This document contains no calculations or measurements, only machine-learned estimates of what each named method would give. Some random noise has been added.

Applied to an interstitial vanadium atom at the BaGe (relaxed from COD 2311050)/Si(111) interface (remark: an idealized interface), estimated r2SCAN gives the segregation energy (final minus initial energy as the dopant leaves the semiconductor interior for the best interface site) as about -1.33 eV.
The estimated r2SCAN+rVV10 number for the relaxed work of adhesion of the interface between Ta(110) and ZrN(001) (rock salt structure) containing 1.2e15 H atoms per square centimetre (remark: this method has passed no lab check, and failed one on pairs that react) is 1.74 J/m².
In the case of a defect pair in InGaAs2 (P-4m2) with Ti substituting for In next to Re substituting for In (remark: all defects neutral), the defect-defect binding energy from estimated HSE06 is about 0.8 eV.
Q: What is the estimated r2SCAN relaxed work of separation (impurity left on the energetically preferred surface) for the TiN(001)-on-PtSi(011) (MnP structure) interface carrying 2.6 atoms of S per square nanometre (remark: not checked against measurements)? A: 0.5 J/m².
With the estimated r2SCAN functional, the segregation energy per atom (most stable interface position minus a position inside the semiconductor) for the Nb_i defect at the plane of contact between MoN (rock salt) and Si(001) (remark: an idealized interface) works out to -2.22 eV.
The estimated r2SCAN data give the best-site segregation energy (interface minus semiconductor interior) for the Re/Ge(110) interface with P on the Ge sublattice (remark: an idealized interface) as about -1.6 eV.
What does estimated r2SCAN give for the relaxed adhesion energy (work per area to split the interface, minimized over which surface keeps the impurity) of a film of Nb(110) on Ta-ended CuAl2-type Ta2B(001) with 9.0e14 atoms/cm² of F at the interface (remark: not checked against measurements)? 1.4 J/m2.
The binding energy (drop in energy from two distant neutral defects to one neutral pair) for the Al interstitial with a single Al interstitial as its nearest neighbour in GaSb, according to estimated HSE06, is 0.9 eV.
Density functional theory with estimated HSE06 puts the pairing energy (isolated neutral defects minus neutral pair, positive if bound) for one Bi atom in place of a host O atom immediately neighbouring S on the O sublattice in hexagonal La2O3 at -0.6 eV.
Entry for the Nb interstitial at the boundary between Ge(001) and a film of amorphous Ti0.8Zr0.2O2 (remark: an idealized interface; a learned potential made the glass): estimated r2SCAN solute segregation energy (energy with the dopant at its preferred interface site less that with it in the semiconductor) = -1.76 eV.
For the vacancy-dopant cluster P2V in Ge (remark: all defects neutral), the overall binding energy expected from estimated HSE06 is about 2.93 eV.
